Machine-learning estimates, not calculations

| formula | method | remark | work of separation [J/m²] |
|---|---|---|---|
| Cmc2_1 Cs2S3(110) with a C2/m Gd3BiO3(001) overlayer | surrogate r2SCAN+rVV10 | - | 0.7 |
| P4/nmm HfSiS(001) on Fm-3m HfN(100) | surrogate r2SCAN+rVV10 | - | 1.4 |
| Pm-3m SrTiO3(110) with a Pbam Pb3O4(100) overlayer | surrogate r2SCAN+rVV10 | - | 1.2 |
| Pmn2_1 AgCd2GaS4(100) with a F-43m BAs(110) overlayer | surrogate r2SCAN+rVV10 | - | 0.7 |
| P6/mmm ZrB2(10-11) with a P4/mbm Nb3B2(110) overlayer | surrogate r2SCAN+rVV10 | - | 4.6 |
| Pnnm In4Se3(010) with a Pm-3m LaPd3(110) overlayer | surrogate r2SCAN+rVV10 | this method failed a lab check: work of separation | 1.4 |
| F-43m SiC(110) with a R-3m RbSmO2(10-14) overlayer | surrogate r2SCAN+rVV10 | - | 1.2 |
| Pt(111) on Nb-ended NbB2(0001) (aluminium diboride structure) | surrogate r2SCAN+rVV10 | this method has passed no lab check, and failed one on pairs that react | 6.1 |
| P6_3/mmc Os(10-10) with a P6/mmm TaB2(10-12) overlayer | surrogate r2SCAN+rVV10 | - | 4.8 |
| P6_3/mmc InSe(0001) with a Cmcm CaSO4(100) overlayer | surrogate r2SCAN+rVV10 | - | 0.2 |
| Fm-3m LuS(100) on P63/mmc Zn(0001) | surrogate r2SCAN+rVV10 | - | 1.3 |
| Pnma SrZnO2(100) on R-3m RbTmO2(0001) | surrogate r2SCAN+rVV10 | - | 1 |
| P63mc CdS(10-10) on P-62m CaAgP(10-10) | surrogate r2SCAN+rVV10 | - | 1.5 |
| Fm-3m LiI(100) on Pm-3m Ca3BiN(100) | surrogate r2SCAN+rVV10 | - | 0.7 |
| P-6m2 TaN(10-10) on Cmc21 Sr2Nb2O7(010) | surrogate r2SCAN+rVV10 | this method failed a lab check: work of separation | 0.9 |
| Pm-3m BaZrO3(100) with a P2_13 CoSi(100) overlayer | surrogate r2SCAN+rVV10 | this method failed a lab check: work of separation | 2 |
| Pnma GeS(100) with a P6_3/mmc Mg(0001) overlayer | surrogate r2SCAN+rVV10 | this method failed a lab check: work of separation | 0.6 |
| I4/m Ti5Te4(110) with a Pm-3m YAg(100) overlayer | surrogate r2SCAN+rVV10 | - | 1.8 |
| R-3m Pt3Te4(0001) on P63/mmc PtSn(10-10) | surrogate r2SCAN+rVV10 | - | 0.7 |
| Fm-3m BaSe(100) with an I4/mcm Hf2Si(211) overlayer | surrogate r2SCAN+rVV10 | this method failed a lab check: work of separation | 1 |
| Fm-3m PaAs(100) on I4/mmm In(101) | surrogate r2SCAN+rVV10 | - | 1.1 |
| I41/amd WB(001) on I4/m Ta4N5(001) | surrogate r2SCAN+rVV10 | - | 3.4 |
| R-3m KSmS2(10-14) with an I4_1/amd ThCl4(001) overlayer | surrogate r2SCAN+rVV10 | - | 0.6 |
| R-3c LaCuO3(11-20) with a P-6m2 LiPd(10-10) overlayer | surrogate r2SCAN+rVV10 | - | 2.4 |
| R3m KNO3(11-20) with an I4/mmm HfH2(101) overlayer | surrogate r2SCAN+rVV10 | this method failed a lab check: work of separation | 0.8 |
| Pbam Ru5Si3(110) with an Im-3m Fe(110) overlayer | surrogate r2SCAN+rVV10 | - | 4.9 |
| P6_3/mmc MoS2(0001) with a P6_3/mmc NiSb(10-11) overlayer | surrogate r2SCAN+rVV10 | this method failed a lab check: work of separation | 1 |
| Fd-3m YIr2(110) with an I4/mcm Zr2Ni(101) overlayer | surrogate r2SCAN+rVV10 | - | 4.8 |
| R-3m B(10-11) with a P-6m2 TaN(11-20) overlayer | surrogate r2SCAN+rVV10 | this method failed a lab check: work of separation | 3.7 |
| P4/nmm SnO(001) with a R-3m TlBiS2(10-14) overlayer | surrogate r2SCAN+rVV10 | - | 0.4 |
| Fddd RuAl2(001) with a Cmcm HfTe5(010) overlayer | surrogate r2SCAN+rVV10 | this method failed a lab check: work of separation | 0.9 |
| P63/mmc Ta2AlC(0001) on P-3m1 HfS2(0001) | surrogate r2SCAN+rVV10 | this method failed a lab check: work of separation | 2 |